Surrogate-model predictions

- Mg₃Nb₆O₁₁(112̄0) [P3̄m1] with an YIr₂(110) [Fd3̄m] overlayer: estimated r2SCAN+rVV10 (remark: this method failed a lab check: work of separation) W_sep 2.3 J m⁻²
- Ge₃N₄(101̄0) [P31c] with a Mo₃B₂(100) [P4/mbm] overlayer: estimated r2SCAN+rVV10 (remark: this method failed a lab check: work of separation) W_sep 3.5 J m⁻²